Machine-learning estimates, not calculations

When orthorhombic LaRh (010) deposited on orthorhombic NiSi (111) is calculated with ML-predicted r²SCAN+rVV10, the work of separation W_sep is 2.48 J/m². When tetragonal InGaSb2 (100) [zincblende (110)] deposited on cubic LaAlO3 (110) is calculated with ML-predicted r²SCAN+rVV10, the work of separation W_sep is 0.82 J/m². We ran ML-predicted r²SCAN+rVV10 on Cd (0001) on TaN-terminated ε-TaN-type TaN (11−21) (remark: this method has passed no lab check, and failed one on pairs that react) and found that its work of separation W_sep is 1.71 J/m². When hexagonal MoP (10-11) deposited on cubic CoSi2 (111) is calculated with ML-predicted r²SCAN+rVV10, the work of separation W_sep is 3.13 J/m². When cubic YPt3 (110) deposited on orthorhombic Sr2SnS4 (010) is calculated with ML-predicted r²SCAN+rVV10 (remark: this method failed a lab check: work of separation), the work of separation W_sep is 1.67 J/m². When rhombohedral Sb2TeSe2 (0001) deposited on cubic MgO (100) is calculated with ML-predicted r²SCAN+rVV10, the work of separation W_sep is 0.32 J/m². We ran ML-predicted r²SCAN+rVV10 on Cmcm VB(001) on Pmmn RuB2(100) and found that its work of separation W_sep is 5.03 J/m². We ran ML-predicted r²SCAN+rVV10 on La(001) on Li3PO4(010) (lithiophosphate structure) (remark: this method failed a lab check: a work of adhesion's change between two substrates) and found that its work of separation W_sep is 0.6 J/m². We ran ML-predicted r²SCAN+rVV10 on cubic CoGa (110) deposited on tetragonal SrGa4 (112) and found that its work of separation W_sep is 1.98 J/m². When F-43m GaN(110) on F-43m GaSb(110) is calculated with ML-predicted r²SCAN+rVV10, the work of separation W_sep is 1.15 J/m². When P-3m1 SiTe2(0001) on C2/m Y2Si2O7(110) is calculated with ML-predicted r²SCAN+rVV10 (remark: this method failed a lab check: work of separation), the work of separation W_sep is 0.41 J/m². When tetragonal Sr2Nb5O9 (001) deposited on tetragonal ZnSnP2 (100) is calculated with ML-predicted r²SCAN+rVV10 (remark: this method failed a lab check: work of separation), the work of separation W_sep is 1.07 J/m². When hexagonal TiB2 (10-12) deposited on cubic InP (100) is calculated with ML-predicted r²SCAN+rVV10 (remark: this method failed a lab check: work of separation), the work of separation W_sep is 2.88 J/m². When cubic DyH2 (111) deposited on rhombohedral Ti5Al2C3 (0001) is calculated with ML-predicted r²SCAN+rVV10, the work of separation W_sep is 2.52 J/m². We ran ML-predicted r²SCAN+rVV10 on Pm-3m SrZrO3(110) on P-3m1 BaMg2Bi2(0001) and found that its work of separation W_sep is 1.07 J/m². We ran ML-predicted r²SCAN+rVV10 on hexagonal AlTi4N3 (0001) deposited on cubic Fe (100) and found that its work of separation W_sep is 5.02 J/m². When cubic Pd13Te3 (100) deposited on tetragonal MgF2 (100) is calculated with ML-predicted r²SCAN+rVV10 (remark: this method failed a lab check: work of separation), the work of separation W_sep is 0.46 J/m². We ran ML-predicted r²SCAN+rVV10 on cubic Ti3AlC (111) deposited on trigonal BaMg2As2 (0001) (remark: this method failed a lab check: work of separation) and found that its work of separation W_sep is 1.55 J/m². We ran ML-predicted r²SCAN+rVV10 on hexagonal Be (0001) deposited on orthorhombic Ir2Si (001) and found that its work of separation W_sep is 3.7 J/m². When cubic Nb (111) deposited on cubic SiGe (110) is calculated with ML-predicted r²SCAN+rVV10 (remark: this method failed a lab check: work of separation), the work of separation W_sep is 4.11 J/m². We ran ML-predicted r²SCAN+rVV10 on orthorhombic RuP2 (101) deposited on cubic CrN (100) and found that its work of separation W_sep is 1.83 J/m². We ran ML-predicted r²SCAN+rVV10 on CuZn(110) on Si3N4(10−10) (α-silicon nitride structure) (remark: this method failed its lab check) and found that its work of separation W_sep is 2.1 J/m². We ran ML-predicted r²SCAN+rVV10 on Fm-3m Cu(110) on Fm-3m CaTe(100) (remark: this method failed a lab check: work of separation) and found that its work of separation W_sep is 1.11 J/m². We ran ML-predicted r²SCAN+rVV10 on cubic NdCd (100) deposited on SiO2 (100) [I-42d] (remark: this method failed a lab check: work of separation) and found that its work of separation W_sep is 2.73 J/m².